Estimates for ideal, clean interfaces

| crystal | method | remark | result |
|---|---|---|---|
| cubic TaIr3(100)/antifluorite Li2O(111) | ML-estimated r2SCAN+rVV10 | this method failed a lab check: work of separation | work of separation (WoS) 1.46 J/m2 |
| F-43m ThNiSn(110) on Fddd Ag2SO4(011) | ML-estimated r2SCAN+rVV10 | - | work of separation (WoS) 1.94 J/m2 |
| bcc Mo(110)/tetragonal MoO2(101) | ML-estimated r2SCAN+rVV10 | - | work of separation (WoS) 3.34 J/m2 |
| CoAl(110) in contact with orthorhombic perovskite-structured SrHfO3(001) | ML-estimated r2SCAN+rVV10 | this method failed a lab check: a work of adhesion's change between two substrates | interfacial cleavage energy 1.43 J/m2 |
| hexagonal Co(0001)/hexagonal Ta5N6(0001) | ML-estimated r2SCAN+rVV10 | - | work of separation (WoS) 2.97 J/m2 |
| TiAl(101) in contact with Ta-terminated 211 MAX-structured Ta2AlC(0001) | ML-estimated r2SCAN+rVV10 | this method has passed no lab check, and failed one on pairs that react | interfacial cleavage energy 4.42 J/m2 |
| emplectite BiCuS2(001)/orthorhombic RuSb2(010) | ML-estimated r2SCAN+rVV10 | - | work of separation (WoS) 0.47 J/m2 |
| hexagonal Cd(10-11)/δ-Ni2Si(101) | ML-estimated r2SCAN+rVV10 | - | work of separation (WoS) 2.37 J/m2 |